{"formula": "monoclinic thallium bismuth fluoride (Tl3BiF6)", "sg": "P21/c", "case": "(010)-oriented surface, from the bulk band edges", "xc": "ML-DFT-r2SCAN", "IP [eV]": 5.99}
{"formula": "triclinic gallium vanadium molybdenum oxide (GaVMoO7)", "sg": "P-1", "case": "(100)-oriented surface, from the bulk band edges", "xc": "ML-DFT-HSE06", "IP [eV]": 9.43}
{"formula": "monoclinic calcium manganese rhenium oxide (Ca2MnRe2O8)", "sg": "C2/c", "case": "(11-1)-oriented surface, from the bulk band edges", "xc": "ML-DFT-HSE06", "IP [eV]": 4.18}
{"formula": "LiSr3SbO6", "sg": "R-3c", "case": "(11-26) surface, from the bulk band edges", "xc": "ML-DFT-HSE06", "IP [eV]": 5.47}
{"formula": "AgFeSe2", "sg": "P-42m", "case": "(110) surface, from the bulk band edges", "xc": "ML-DFT-HSE06", "IP [eV]": 6.29}
{"formula": "Y3InS6", "sg": "Cmc21", "case": "(100) surface, from the bulk band edges", "xc": "ML-DFT-HSE06", "IP [eV]": 6.11}
{"formula": "orthorhombic barium zinc arsenide (Ba2ZnAs2)", "sg": "Ibam", "case": "(010)-oriented surface, from the bulk band edges", "xc": "ML-DFT-r2SCAN", "IP [eV]": 2.82}
{"formula": "monoclinic Cl1 H3 Mn5 O13 Zn1(100)", "sg": "P21/c", "case": "from the bulk band edges", "xc": "ML-r2SCAN+U", "IP [eV]": 6.14}